Estimates for ideal, clean interfaces

NiSi (011)/CaO (100) junction / ML-estimated r2SCAN+rVV10 (remark: this method failed a lab check: work of separation) / separation work 1.51 J m-2
Fm-3m Au(110) on P63/m Nb3Se4(10-10) / ML-estimated r2SCAN+rVV10 / separation work 1.52 J m-2
Sr (111)–fluorite-structured NiSi2 (110) interface / ML-estimated r2SCAN+rVV10 (remark: this method has passed no lab check, and failed one on pairs that react) / ideal work of separation (W_sep) 2.07 J m-2
P63/mmc ScTe(10-11) on I4/m Ti5Se4(110) / ML-estimated r2SCAN+rVV10 / separation work 0.92 J m-2
TbZn (111)/Li (100) junction / ML-estimated r2SCAN+rVV10 / separation work 1.49 J m-2
cubic HfO2 (110)/Nd2O2S (0001) junction / ML-estimated r2SCAN+rVV10 / separation work 1.71 J m-2
Cmmm Nb5B6(010) on P4/mmm NbRu(101) / ML-estimated r2SCAN+rVV10 / separation work 4.56 J m-2
Mg (10-11)/HfTe2 (0001) junction / ML-estimated r2SCAN+rVV10 / separation work 0.61 J m-2